Estimates from a network trained on simulations for possibly hypothetical materials (not simulated directly)

Task: estimate the ML-r2SCAN+rVV10 with HSE06 band edges result for rhombohedral RbLaO₂(101̄4)/cubic NaF(100).
Answer: valence band discontinuity ΔEv (positive if higher in RbLaO₂) 3.65 eV

Q: What does ML-r2SCAN+rVV10 with HSE06 band edges give for Pnma LaCrO3(100) on Pnma TlAgTe(001), fit 2?
A: The valence band discontinuity ΔEv (positive if higher in LaCrO₃) is -1.82 eV.

Task: estimate the ML-r2SCAN+rVV10 with HSE06 band edges result for orthorhombic SrSi₆N₈(010)/tetragonal HgCdTe₂(100) [zincblende (110)].
Answer: valence band discontinuity ΔEv (positive if higher in SrSi₆N₈) -1.24 eV

Task: estimate the ML-r2SCAN+rVV10 with HSE06 band edges result for rhombohedral Ba₃Nb₂O₈(011̄5)/cubic GaP(100).
Answer: valence band discontinuity ΔEv (positive if higher in Ba₃Nb₂O₈) -3.53 eV

Q: What does ML-r2SCAN+rVV10 with HSE06 band edges give for hexagonal MoTe₂(0001)/tetragonal AgAlS₂(110)?
A: The valence band discontinuity ΔEv (positive if higher in MoTe₂) is 1.56 eV.

Q: What does ML-r2SCAN+rVV10 with HSE06 band edges give for rhombohedral NaInS₂(101̄4)/rhombohedral NdAlO₃(011̄2) (remark: 4f levels left out)?
A: The valence band discontinuity ΔEv (positive if higher in NaInS₂) is 0.77 eV.

Q: What does ML-r2SCAN+rVV10 with HSE06 band edges give for cubic CaO(100)/monoclinic BaBiO₃(111)?
A: The valence band discontinuity ΔEv (positive if higher in CaO) is -0.98 eV.

Q: What does ML-r2SCAN+rVV10 with HSE06 band edges give for orthorhombic RbO(011)/hexagonal GaSb(0001)?
A: The valence band discontinuity ΔEv (positive if higher in RbO) is -0.43 eV.

Q: What does ML-r2SCAN+rVV10 with HSE06 band edges give for tetragonal CdZnTe₂(100) [zincblende (110)]/orthorhombic SrSnO₃(010)?
A: The valence band discontinuity ΔEv (positive if higher in CdZnTe₂) is 2.57 eV.

Q: What does ML-r2SCAN+rVV10 with HSE06 band edges give for rhombohedral RbDyS₂(101̄4)/monoclinic LuNbO₄(010) (remark: 4f levels left out)?
A: The valence band discontinuity ΔEv (positive if higher in RbDyS₂) is 2.89 eV.

Task: estimate the ML-r2SCAN+rVV10 with HSE06 band edges result for ilmenite-type CaSnO₃(0001)/rhombohedral Al₂O₃(112̄3).
Answer: valence band discontinuity ΔEv (positive if higher in CaSnO₃) -0.61 eV

Q: What does ML-r2SCAN+rVV10 with HSE06 band edges give for trigonal MgBr₂(0001)/orthorhombic BaGeO₃(001)?
A: The valence band discontinuity ΔEv (positive if higher in MgBr₂) is -1.18 eV.

Task: estimate the ML-r2SCAN+rVV10 with HSE06 band edges result for Pnma InSbS3(001) on P63mc ZnS(10-10) [4H polytype].
Answer: valence band discontinuity ΔEv (positive if higher in InSbS₃) -0.28 eV

Q: What does ML-r2SCAN+rVV10 with HSE06 band edges give for rhombohedral RbSmSe₂(101̄4)/hexagonal WSe₂(0001) (remark: 4f levels left out)?
A: The valence band discontinuity ΔEv (positive if higher in RbSmSe₂) is 0.08 eV.

Q: What does ML-r2SCAN+rVV10 with HSE06 band edges give for rhombohedral KLaS₂(101̄4)/tetragonal CuAlSe₂(110)?
A: The valence band discontinuity ΔEv (positive if higher in KLaS₂) is -1.16 eV.

Task: estimate the ML-r2SCAN+rVV10 with HSE06 band edges result for P42/nmc HfO2(100) on Cmcm KCuO2(110).
Answer: valence band discontinuity ΔEv (positive if higher in HfO₂) 0.20 eV

Task: estimate the ML-r2SCAN+rVV10 with HSE06 band edges result for tetragonal Cu₂HgSiTe₄(001)/cubic ZnGa₂O₄(111), lattice match 2.
Answer: valence band discontinuity ΔEv (positive if higher in Cu₂HgSiTe₄) 1.95 eV

Task: estimate the ML-r2SCAN+rVV10 with HSE06 band edges result for Pnma Sr2Si(100) on Pnma ScAlO3(100).
Answer: valence band discontinuity ΔEv (positive if higher in Sr₂Si) 4.55 eV

Q: What does ML-r2SCAN+rVV10 with HSE06 band edges give for cubic BaZrO₃(110)/cubic La₂O₃(110)?
A: The valence band discontinuity ΔEv (positive if higher in BaZrO₃) is -0.38 eV.

Q: What does ML-r2SCAN+rVV10 with HSE06 band edges give for orthorhombic SrZnO₂(001)/orthorhombic ScAlN₂(110) [wurtzite (10-10)], lattice match 2?
A: The valence band discontinuity ΔEv (positive if higher in SrZnO₂) is -1.15 eV.

Q: What does ML-r2SCAN+rVV10 with HSE06 band edges give for α-GaGeTe(0001)/monoclinic AlNbO₄(110)?
A: The valence band discontinuity ΔEv (positive if higher in GaGeTe) is 3.33 eV.

Q: What does ML-r2SCAN+rVV10 with HSE06 band edges give for tetragonal CuInS₂(101)/tetragonal BaTiO₃(100)?
A: The valence band discontinuity ΔEv (positive if higher in CuInS₂) is 2.03 eV.

Q: What does ML-r2SCAN+rVV10 with HSE06 band edges give for monoclinic Bi₂In₄S₉(001)/monoclinic MgV₂O₆(001)?
A: The valence band discontinuity ΔEv (positive if higher in Bi₂In₄S₉) is 1.79 eV.

Q: What does ML-r2SCAN+rVV10 with HSE06 band edges give for orthorhombic Ag₂BaSnS₄(001)/hexagonal Ba₄Ta₂O₉(0001)?
A: The valence band discontinuity ΔEv (positive if higher in Ag₂BaSnS₄) is 1.05 eV.